About these data: all values are estimated by a machine-learned model of the named method and are neither calculated nor measured. Some random noise has been added.

When Ir(001) on Bi2O3(010) (bismite structure) with F at an areal density of 9.9 nm^-2 where the two meet (remark: not checked against measurements) is treated with surrogate r2SCAN, the film-substrate work of separation (including relaxation, with the impurity remaining on the surface where it is more stable) is about 0.7 J/m2.
The predicted work of separation (relaxed, with the impurity staying on whichever surface gives the lower energy) for Pt(111) on TiSi-ended Ti5Si3(0001) (Mn5Si3 structure) with 1/4 ML of N between them (remark: not checked against measurements), using surrogate r2SCAN, is 4.03 J/m2.
In this work, the relaxed separation work for the V(110)/Zr-ended Zr2SnC(0001) (211 MAX structure) boundary decorated with Cl impurities at 9.2e14 cm⁻² (remark: not checked against measurements) at the surrogate r2SCAN level is about 0.2 J/m².
In the surrogate r2SCAN+rVV10 description of a film of Sr(111) on N-ended ε-Fe2N-type Ta2N(-12-11) with C at an areal density of 13.7 nm^-2 at the interface (remark: this method has passed no lab check, and failed one on pairs that react), the work of separation is 1.9 J/m2.
Modelling rutile-type MgF2(110) covered first with 11.0 atoms/nm² of Cl and then with Ga(010) (remark: this method failed a lab check: a work of adhesion's change between two substrates) with surrogate r2SCAN+rVV10, one finds that the relaxed work of adhesion is 0.3 J/m².
Surrogate r2SCAN | the Ni(001)/TiO2-ended BaTiO3(001) (cubic perovskite structure) interface after the addition of C at an areal density of 7.6 nm^-2 (remark: not checked against measurements) | film-substrate work of separation (including relaxation, with the impurity remaining on the surface where it is more stable) | 0.69 J/m²
Note on the CoAl(110)/MgO(001) (rock salt structure) interface after the addition of an amount of Cl equivalent to 0.60 ML (remark: this method failed a lab check: a work of adhesion's change between two substrates): film-substrate work of separation (including relaxation, with the impurity remaining on the surface where it is more stable) with surrogate r2SCAN+rVV10 is 0.67 J/m².
In surrogate r2SCAN, the work of adhesion (energy per area to part the interface into relaxed surfaces, leaving the impurity where the energy is lower) associated with an interface holding N at 0.44 monolayer coverage between Cu3Au(111) and Al-ended Ti2AlN(0001) (211 MAX structure) (remark: not checked against measurements) is 1.5 J/m².
This section concerns Hf(0001) on Pd2Si(11-21) (Fe2P structure) with Ti at a coverage of 1/4 ML trapped beneath the film (remark: this method has passed no lab check, and failed one on pairs that react), whose relaxed work of separation (cost per unit area of detaching the film, with the impurity on the more favourable face) in surrogate r2SCAN+rVV10 is 3.8 J/m².
Estimated relaxed work of separation (impurity left on the energetically preferred surface) for PtCoO2(11-20) (delafossite structure) coated with Ce(111), with 9.2 atoms of Zr per square nanometre at the boundary (remark: this method has passed no lab check, and failed one on pairs that react) (surrogate r2SCAN+rVV10): 2.0 J/m².
The surrogate r2SCAN+rVV10 separation energy per unit area (after relaxation, impurity kept on the side that minimizes the energy) for ilmenite-type ZnTiO3(0001) coated with AgMg(110), with a sheet density of 1.1e15 S atoms per cm² at the boundary (remark: this method failed a lab check: a work of adhesion's change between two substrates) is about 0.8 J/m2.
Property: relaxed separation work; system: V(110) in contact with V-ended 211 MAX-type V2AlC(0001) across an interface containing 1.2e15 H atoms per square centimetre (remark: this method has passed no lab check, and failed one on pairs that react); surrogate r2SCAN+rVV10 value: 3.8 J/m².
Result for a film of Rh(111) on zabuyelite-type Li2CO3(001) with 0.38 ML of O at the interface (remark: this method failed a lab check: a work of adhesion's change between two substrates), surrogate r2SCAN+rVV10 level, interfacial work of separation: 0.6 J/m2.
When Fe(110) on Al-ended γ-LiAlO2-type LiAlO2(101) with 8.4 atoms of Cl per square nanometre between them (remark: not checked against measurements) is treated with surrogate r2SCAN, the relaxed adhesion energy (work per area to split the interface, minimized over which surface keeps the impurity) is 0.2 J/m².
The surrogate r2SCAN number for the interfacial work of separation (both surfaces relaxed, impurity retained by the one that binds it more strongly) of the interface between Pt(001) and delafossite-type PdCoO2(01-12) containing O impurities at 4.4e14 cm⁻² (remark: not checked against measurements) is 1.4 J/m2.
